Machine-learning estimates for possibly hypothetical materials (not simulated directly).

ML-DD-r2SCANH with spin-orbit coupling predicts that SnPb2S4 (No. 70) has a lowest direct band-to-band transition energy minus band gap in DD-r2SCANH of 0.04 eV.

ML-r2SCAN with HSE06 band edges gives a Ga vacancy (V_Ga) in GaAlP2 (No. 160) (remark: further charges may be stable) an E_CBM - E(+/0) of 1.2 eV.

ML-DFT-r2SCAN gives Ta2Mg3S8 (No. 85) a polaron mass for electrons of 1.2 m₀.

ML-DFT-r2SCAN predicts that In2Pu6C (No. 225) has an electronic density of states at the Fermi level N(EF) of 1.0 per eV per atom.

ML-DFT-r2SCAN gives Bi2PtRuZr2 (No. 122) a maximum longitudinal phonon frequency at the Gamma point of 228 cm^-1.

ML-DFT-r2SCAN gives CuIr3LaB (No. 191) an imaginary part of the interband dielectric function at 5 eV of 8.2.

ML-DFT-r2SCAN predicts that Sc5VAu4 (P4/mmm) has a CIE L* of 70.

ML-DFT-r2SCAN gives SnPd2Mg3 (No. 65) an abs. cross section per particle volume (small sphere in water, 400–700 nm) of 18 μm²/μm³.

ML-r2SCAN+rVV10 predicts that SnMgBaSe3 (No. 11) has an estimated V(dE_g/dV) of 2.0 eV.

ML-DFT-r2SCAN predicts that Ag6RuIn2 (P42/mnm) has a spectral reflectance R(λ) at 550 nm of 63 %.

ML-DFT-r2SCAN gives SrCdS2 (R-3m) a Fröhlich polaron constant α of conduction electrons of 1.4.

ML-DFT-r2SCAN gives La5Pd2O12 (C2/m) a longitudinal speed of sound of 5.7 km/s.

ML-r2SCAN+rVV10 shifted to the HSE06 gap gives SrBa2As2 (No. 36) an estimated onset energy in excess of the band gap Eg of 0.18 eV.

ML-DFT-r2SCAN predicts that SnGa4Zr8P3 (No. 164) has an unscreened free-electron (Drude) plasma energy of 2.9 eV.

ML-DFT-r2SCAN predicts that RhInVHf2 (No. 123) has a lowest-energy plasmon of 15 eV.

ML-DFT-r2SCAN gives Pd3Al7Dy7C16 (No. 31) a VLT (10 nm film) of 38 %.

ML-DFT-r2SCAN predicts that GaV (No. 221) has a logarithmic volume derivative of the magnetic moment of 1.7.

ML-DFT-r2SCAN gives Y2O5Se (No. 14) an E_ZPE of 64 meV/atom.

ML-r2SCAN+rVV10 shifted to the HSE06 gap gives ThZn3H12Br4N6 (P21/m) a direct absorption edge (α = 1 μm⁻¹) of 5.1 eV.

ML-DFT-r2SCAN predicts that Al9Mg2YTe2 (No. 71) has a fraction of incident sunlight absorbed by an opaque specimen of 30 %.

ML-DFT-r2SCAN predicts that CoCrAs2 (No. 58) has a spin polarization of the current of 39 %.

ML-DFT-r2SCAN predicts that the (0 1 0) hafnium fluoride surface (No. 14) has an average surface stress (fxx + fyy)/2 (positive in tension) of 0.6 N/m.

ML-DFT-r2SCAN gives LiMoO6P (No. 4) an estimated minimum vertical gap between the valence and conduction bands of 3.2 eV.

ML-DFT-r2SCAN predicts that Ti4GeN2Sn (P-6m2) has a 13 component of the elastic stiffness tensor in Voigt notation of 117 GPa.